crystal, space group, method, ΔH_f [eV atom⁻¹]
Ga7Sb3O18, P2_1/c, ML-r²SCAN+rVV10, -1.94